copper aluminum fluoride (CuAlF5) (C2/c, no. 15) by ML-r2SCAN+U (remark: without LO-TO splitting) => highest-frequency Γ mode without LO–TO splitting 702 cm-1
zinc lutetium gallium oxide (ZnLuGaO4) (Imma, no. 74) by ML-r2SCAN (remark: without LO-TO splitting) => highest-frequency Γ mode without LO–TO splitting 654 cm-1
SrGeSe2 (C2/c, no. 15) by ML-r2SCAN+rVV10 (remark: without LO-TO splitting) => highest-frequency Γ mode without LO–TO splitting 195 cm-1
MgSnO3 (R-3) by ML-r2SCANh (remark: without LO-TO splitting) => highest-frequency Γ mode without LO–TO splitting 658 cm-1